Learned estimates of DFT results (not first-principles results)

Task: estimate the ML-r2SCAN with HSE06 band edges result for silicon substituting for phosphorus in BaP10 [Cmc2_1] (remark: further charges may be stable).
Answer: (1+/0) charge transition level above the VBM 0.72 eV

Q: What does ML-r2SCAN+rVV10 give for the (01-18) surface of Zn6Se5S [P3m1]?
A: The E_surf is 0.54 J/m^2.

Q: What does ML-r2SCAN+rVV10 give for the interface between Na(110) and Ta2Si(101) (remark: this method failed a lab check)?
A: The work of separation (WoS) is 1.36 J/m^2.

Task: estimate the ML-r²SCAN result for AlInZnY2 [P2_1/m].
Answer: plasma frequency 2.65 eV

Q: What does ML-r²SCAN give for the (111) surface of Ta2Co [Fd-3m]?
A: The E_surf is 2.86 J/m^2.

Task: estimate the ML-r2SCAN with HSE06 band edges result for ReB2 on Si(001) (remark: this method failed a lab check).
Answer: Schottky barrier to the conduction band 0.48 eV

Q: What does ML-r2SCAN with HSE06's shift give for amorphous Zn12Ge48Te40 (remark: a learned potential made the glass; this method failed a lab check)?
A: The predicted Tauc gap is 0.48 eV.

Task: estimate the ML-r2SCAN+rVV10 result for RuAl(110) on Ta2C(01−11) (anti-CdI2 structure) (remark: this method failed a lab check).
Answer: work of separation (WoS) 4.21 J/m^2

Q: What does ML-HSE give for Cd2CuBaS4 [Cmcm]?
A: The predicted band gap is 0.00 eV.

Task: estimate the ML-r²SCAN result for a (011)-oriented surface of W7Hf8 [C222_1].
Answer: work function 3.71 eV

Q: What does ML-HSE give for gallium substituting for zinc in CdZn2Se3 [Cc] (remark: further charges may be stable)?
A: The (1+/0) charge transition level above the VBM is 2.06 eV.

Q: What does ML-r2SCAN+rVV10 give for the interface between Al3Sc(111) and YF3(111) (remark: this method failed a lab check)?
A: The work of separation (WoS) is 0.66 J/m^2.